{"compound": "MnGaAs₂", "space_group": "#122", "system": "(103) facet", "method": "ML-DFT (r2SCAN)", "surface energy [J/m^2]": 0.7}
{"compound": "LaPd2BSi", "space_group": "P4/nmm", "system": "(113) surface", "method": "ML-DFT (r2SCAN)", "surface energy [J/m^2]": 1.3}
{"compound": "HfIn₃Al₈Sb₁₂", "space_group": "#1", "system": "(101̄) facet", "method": "ML-r2SCAN+rVV10", "surface energy [J/m^2]": 0.7}
{"compound": "BeAlBO₄", "space_group": "#11", "system": "(201) facet", "method": "ML-DFT (r2SCAN)", "surface energy [J/m^2]": 1.3}
{"compound": "BaCu₂Al₃", "space_group": "#191", "system": "(112̄1) facet", "method": "ML-r2SCAN+rVV10", "surface energy [J/m^2]": 1.1}
{"compound": "Ag₃TaSeO₃", "space_group": "#160", "system": "(112̄0) facet", "method": "ML-DFT (r2SCAN)", "surface energy [J/m^2]": 0.4}
{"compound": "Hf₂Rh₃Au₃N₂", "space_group": "#119", "system": "(105) facet", "method": "ML-r2SCAN+rVV10", "surface energy [J/m^2]": 2.0}
{"compound": "Rb₁₈Zn₄Cd₂Te₂S₁₃", "space_group": "#156", "system": "(0001) facet", "method": "ML-r2SCAN+rVV10", "surface energy [J/m^2]": 0.3}